To the reader: each result here is what a machine-learned model estimates the named functional would give, not a calculation or measurement. Some random noise has been added.

ML-r2SCAN | Pb(111) on Ti-ended Ti2AlC(0001) (211 MAX structure) with S at a dose of 9.7e14 cm^-2 trapped beneath the film (remark: not checked against measurements) | work of adhesion (energy per area to part the interface into relaxed surfaces, leaving the impurity where the energy is lower) | about 0.66 J/m2
Using ML-r2SCAN+rVV10, we find that the interfacial work of separation for the Au(111)/monoclinic tungsten trioxide-type WO3(001) stack with 8.3e14 atoms/cm² of F between the layers (remark: this method failed a lab check: a work of adhesion's change between two substrates) is about 0.7 J/m2.
Using ML-HSE06, we find that the neutral-pair binding energy (positive when the pair is more stable than its separate neutral parts) for the first-neighbour pair formed by substitutional Sr on the Si site and Sr substituting for Ge in SiGe is 2.3 eV.
In the case of Ag(111) in contact with Pd2Si(10-11) (Fe2P structure) across an interface containing Cr at 0.17 monolayer coverage (remark: this method has passed no lab check, and failed one on pairs that react), the relaxed work of adhesion from ML-r2SCAN+rVV10 is 2.22 J/m².
ML-HSE06 pair binding strength (energy by which the neutral pair lies below its separate neutral constituents) for the first-neighbour pair formed by the Sc interstitial and substitutional Sr on the Ca site in CaF2: about 1.3 eV.
